{"compound": "ordered W0.25Mo0.75S2", "space_group": "P-6m2, No. 187", "method": "ML-r2SCAN+rVV10", "formation energy per atom [eV per atom]": -0.98}
{"compound": "CuMg(OH)4", "space_group": "P-1, No. 2", "method": "ML-r2SCAN+U", "formation energy per atom [eV per atom]": -1.44}
{"compound": "Mg18Mn5Sb12", "space_group": "P-62m, No. 189", "method": "ML-r2SCAN meta-GGA", "formation energy per atom [eV per atom]": -0.35}
{"compound": "Mg2InMo4N4", "space_group": "R-3m, No. 166", "method": "ML-rev-vdW-DF2", "formation energy per atom [eV per atom]": -0.62}
{"compound": "Sr2MgAlN3", "space_group": "P21/c", "method": "ML-r2SCAN meta-GGA", "formation energy per atom [eV per atom]": -1.05}
{"compound": "Li2ScSiPO7", "space_group": "P212121, No. 19", "method": "ML-r2SCAN meta-GGA", "formation energy per atom [eV per atom]": -2.92}
{"compound": "Se8Pt3", "space_group": "R-3m, No. 166", "method": "ML-rev-vdW-DF2", "formation energy per atom [eV per atom]": -0.21}
{"compound": "La(SO4)(OH)", "space_group": "P21/c", "method": "ML-r2SCAN meta-GGA", "formation energy per atom [eV per atom]": -2.31}
{"compound": "YNb9Pd3O7", "space_group": "Imm2, No. 44", "method": "ML-r2SCAN meta-GGA", "formation energy per atom [eV per atom]": -1.77}
{"compound": "Ti7MnCo16Si8", "space_group": "Fm-3m, No. 225", "method": "ML-r2SCAN meta-GGA", "formation energy per atom [eV per atom]": -0.66}
{"compound": "Zr12Zn3Ni3Ag2Au2", "space_group": "P4/mmm, No. 123", "method": "ML-r2SCAN meta-GGA", "formation energy per atom [eV per atom]": -0.29}
{"compound": "K3InCl6", "space_group": "P21/c, No. 14", "method": "ML-r2SCAN+rVV10", "formation energy per atom [eV per atom]": -2.01}